Surrogate-model predictions for possibly hypothetical materials (not first-principles results):

[ML-HSE06 with spin–orbit coupling] In0.625Al0.375As0.5625Sb0.4375/Al0.5625Ga0.4375Sb on InAs(001) (remark: this method failed a lab check): barrier height for electrons going from In0.625Al0.375As0.5625Sb0.4375 to Al0.5625Ga0.4375Sb = 0.66 eV
[ML-HSE06 with spin–orbit coupling] Ge0.875Sn0.125/Si0.34375Ge0.65625 on Ge(110) (remark: this method failed a lab check): barrier height for electrons going from Ge0.875Sn0.125 to Si0.34375Ge0.65625 = 0.13 eV
[ML-HSE06 with spin–orbit coupling] In0.5Al0.125Ga0.375P/MgSe0.8125Te0.1875 on GaSb(001) (remark: this method failed a lab check): barrier height for electrons going from In0.5Al0.125Ga0.375P to MgSe0.8125Te0.1875 = 0.71 eV
[ML-HSE06 with spin–orbit coupling] interface of In0.8125Al0.1875As0.1875P0.8125 with InAs1−xPx (x = 0.5625), pseudomorphic on AlAs(001) (remark: this method failed a lab check): barrier height for electrons going from In0.8125Al0.1875As0.1875P0.8125 to InAs0.4375P0.5625 = -0.38 eV